Machine-learning estimates, not calculations

Q: What does ML-estimated r2SCAN+rVV10 give for double perovskite Ca3WO6(10-1) covered by hexagonal Si3N4(10-10)?
A: The work of separation is 2.6 J/m².

Q: What does ML-estimated r2SCAN+rVV10 give for rhombohedral PdCoO2(01-12) covered by monoclinic TaSe3(001)?
A: The work of separation is 0.7 J/m².

Task: estimate the ML-estimated r2SCAN+rVV10 result for P42/mnm CrO2(100) on Pm-3m NdZn(110).
Answer: work of separation 3.2 J/m²

Q: What does ML-estimated r2SCAN+rVV10 give for L10 MnPt(101) covered by bcc Nb(100)?
A: The work of separation is 3.7 J/m².